Estimated by a model fitted to DFT

monoclinic ZrO2, zirconium-site arsenic paired with an oxygen vacancy
functional: ML-estimated HSE06
remark: shallow levels aren't counted
(-2/-3) defect level above the top of the valence band: 4.59 eV

3C-SiC (F-43m), carbon-site boron paired with silicon-site antimony
functional: surrogate HSE06
remark: shallow levels aren't counted
(+1/0) defect level above the top of the valence band: 0.21 eV

bixbyite In2O3 (Ia-3), S on O's site next to Ta on In's site
functional: estimated HSE06
Eb ((S_O-Ta_In)[+2] from S_O[0] + Ta_In[+2], positive means attraction): -0.17 eV

α-Al2O3 (R-3c), As on Al's site next to interstitial Li
functional: ML-HSE06
Eb (EF at the CBM, positive means attraction): 1.77 eV

zinc-blende ZnSe (F-43m), Mo on Zn's site next to interstitial H
functional: surrogate HSE06
remark: shallow levels aren't counted
(+2/+1) defect level above the top of the valence band: 0.56 eV

wurtzite GaN, gallium-vacancy-assisted migration of gallium-site strontium, 4- charge state
functional: ML-estimated r2SCAN
migration barrier: 2.51 eV

ceria (CeO2) (Fm-3m), cerium-site aluminum paired with an interstitial vanadium atom
functional: surrogate HSE06
remark: shallow levels aren't counted
donor ionization energy (+1/0): 0.72 eV

β-Ga2O3 (C2/m), N on O's site next to interstitial Cu
functional: ML-estimated HSE06
Eb (neutral pair from neutral constituents, positive means attraction): 2.63 eV

monoclinic HfO2, hafnium-site tungsten paired with an interstitial carbon atom
functional: estimated HSE06
remark: shallow levels aren't counted
(-1/-2) defect level below the bottom of the conduction band: 1.48 eV

diamond-cubic Si, magnesium hopping between interstitial positions, neutral charge state
functional: ML-estimated r2SCAN
migration barrier: 1.21 eV

diamond (C), substitutional iron dopant paired with an interstitial cobalt atom
functional: ML-predicted HSE06
remark: shallow levels aren't counted
(0/-1) defect level below the bottom of the conduction band: 1 eV

cubic BAs, boron-site germanium paired with a boron interstitial
functional: ML-predicted HSE06
Eb ((Ge_B-B_i)[+2] from Ge_B[+1] + B_i[+1], positive means attraction): -0.43 eV